ML estimates for real and hypothetical materials

[ML-r2SCAN+rVV10] Y3Sb2S [Immm]: minimum plasma energy ħω_p = 3.52 eV